Properties predicted by machine learning for possibly hypothetical materials (not calculations).

| Crystal | Space group | System | Theory | Remark | Result |
|---|---|---|---|---|---|
| Cu6FeIrTe8 | P-4m2, #115 | - | ML-r2SCAN+rVV10 | - | plasma frequency 2.3 eV |
| AgCaScTe3 | P1, #1 | Eu_Ca defect, growth conditions most conducive to defect formation | ML-r2SCAN+rVV10 with HSE06 band edges | further charges may be stable | formation energy with Fermi level in mid gap -0.1 eV |
| a-Al2O3 covered by crystalline MoHfN2 | - | - | ML-r²SCAN | a learned potential made the glass; this method failed a lab check | effective work function 3.3 eV |
| amorphous Mo65Sr21Si14 oxide | - | - | ML-r2SCAN+rVV10 | a learned potential made the glass | Young's modulus 43 GPa |
| junction between ZnO and Mg0.3125Cd0.0625Zn0.625O, (0001) orientation, at the in-plane lattice constant of GaN | - | - | ML-HSE06 + spin-orbit coupling | this method failed a lab check | hole barrier from the first layer into the second 0.3 eV |
| amorphous Al72Hf28 oxynitride with 46% N | - | - | ML-r2SCAN with HSE06's shift | a learned potential made the glass; this method failed a lab check | estimated Tauc gap 4.0 eV |
| Ga3O6Ti | P2_1/m, #11 | Cl_O defect | ML-r2SCAN with HSE06 band edges | further charges may be stable | transition level above valence band (+1/0) 1.7 eV |
| non-crystalline Ca23.3Si22.4O26.6N27.7 | - | - | ML-r²SCAN | a learned potential made the glass | static dielectric constant 12 |
| Cu2SrZn10 | P-42_1m, #113 | - | ML-r²SCAN | - | formation energy -0.1 eV/atom |
| (Sc,P)Ox-inserted amorphous SiO2/HfO2 (inserted cations: 50% Sc, 50% P) | - | - | ML-r²SCAN | a learned potential made the glass; this method failed a lab check; the HfO2 is largely crystalline | threshold shift -0.27 V |
| RbGeSe3 | P-1 | C on Se's site | ML-HSE06 | further charges may be stable | transition level above valence band (0/-1) 1.7 eV |
| ML HfS2/HfN (100) | - | - | ML-r2SCAN+rVV10 | - | unrelaxed work of separation 2.0 J/m² |
| non-crystalline gallium-silicon-arsenic-selenium (46 at.% Ga, 12 at.% Si, 10 at.% As and 32 at.% Se) | - | - | ML-r2SCAN+D3 | a learned potential made the glass | estimated gap without tail states 1.8 eV |
| Ba2BrSb | R-3m, #166 | - | ML-HSEsol | - | formation energy -1.7 eV/atom |
| BaLi3MnN3 | R-3, #148 | - | ML-r2SCANh | - | static dielectric constant 15 |
| CuCrTiSe4 | Imma | (110) surface | ML-r²SCAN | - | surface energy 0.5 J/m2 |